Learned estimates of DFT results (not first-principles results):

formula & space group & functional & predicted E_g [eV] \\
\hline
Cd2BeTe3 & Cmc2_1 & ML-G0W0 with spin-orbit coupling & 2.37 \\